Estimates for ideal, clean interfaces

ML-predicted r2SCAN+rVV10 run on P-3m1 TiTe2(0001) on Fm-3m HfC(100) finished: work of separation = 0.78 J/m²